Surrogate-model predictions

{"compound": "HfO2", "space_group": "Pca21", "system": "N migration by the vacancy mechanism, polar orthorhombic, on O's site, paired with a vacancy of O, charge +3", "method": "surrogate r2SCAN", "migration barrier [eV]": 1.06}